According to ML-r2SCAN, Ca<sub>2</sub>Pd<sub>2</sub>Pt in Immm has a plasma frequency of 3.59 eV.
At the ML-r2SCAN level, Pd<sub>2</sub>NiAg in Cmmm shows a plasma frequency of 6.04 eV.
At the ML-r2SCAN level, Co<sub>3</sub>Pt<sub>2</sub> in Fdd2 shows a plasma frequency of 4.94 eV.
According to ML-r²SCAN+rVV10, RaV2Se6 in C2/m has a plasma frequency of 1.35 eV.
At the ML-r2SCAN level, V<sub>6</sub>PtGa in Pm-3 shows a plasma frequency of 2.41 eV.
At the ML-r2SCAN level, AuTaS<sub>2</sub> in P6<sub>3</sub>/mmc shows a plasma frequency of 0.88 eV.
At the ML-r2SCAN level, Cu2Cr3NbS8 in Pmma shows a plasma frequency of 1.27 eV.
According to ML-r2SCAN, Sc<sub>4</sub>C<sub>2</sub>O in R-3m has a plasma frequency of 2.42 eV.
At the ML-r2SCAN level, BaMg<sub>4</sub>Sn<sub>3</sub> in Pnc2 shows a plasma frequency of 1.44 eV.
At the ML-r2SCAN level, FeAgSn<sub>4</sub> in I4/mcm shows a plasma frequency of 3.30 eV.
According to ML-r²SCAN, from the Fermi surface, Sr<sub>2</sub>Rh<sub>3</sub>Pt in I422 has a mean plasma frequency of 3.55 eV.
According to ML-r2SCAN, Gd<sub>2</sub>Er<sub>4</sub>Cu<sub>6</sub>Sn<sub>3</sub> in P4/mmm has a plasma frequency of 3.06 eV.
According to ML-r2SCAN, Ba<sub>2</sub>Sr<sub>6</sub>Pt in Fm-3m has a plasma frequency of 2.03 eV.
According to ML-r2SCAN, Ba<sub>3</sub>Ag<sub>9</sub>Zn<sub>2</sub> in Immm has a plasma frequency of 3.76 eV.
At the ML-r2SCAN level, Ca<sub>8</sub>SrPt<sub>6</sub> in R-3 shows a plasma frequency of 2.52 eV.
At the ML-r2SCAN level, Sc<sub>4</sub>CuAs in P4/mcc shows a plasma energy in r2SCAN of 2.21 eV.
At the ML-r2SCAN level, Ti2Al5Ga5Co2Cu2 in P-3m1 shows a plasma frequency of 3.10 eV.
According to ML-r2SCAN, Y2FeZnN in P4/mmm has a plasma frequency of 2.97 eV.
At the ML-r2SCAN level, ZnIn<sub>2</sub>Co<sub>9</sub> in P4/mmm shows a plasma frequency of 5.37 eV.
At the ML-r2SCAN level, KAuHg3 in Cmcm shows a plasma frequency of 4.06 eV.
At the ML-r²SCAN+rVV10 level, Ag<sub>2</sub>MgInTe<sub>4</sub> in R-3 shows a plasma frequency of 2.51 eV.
According to ML-r2SCAN, Zr<sub>2</sub>TcAu in P4/mmm has a plasma frequency of 4.61 eV.
According to ML-r2SCAN, Y<sub>2</sub>Rh<sub>6</sub>B in Fm-3m has a plasma frequency of 4.95 eV.
According to ML-r2SCAN, Sc<sub>6</sub>Ta<sub>10</sub>GaSn<sub>2</sub>Mo<sub>2</sub> in P-62m has a plasma frequency of 2.45 eV.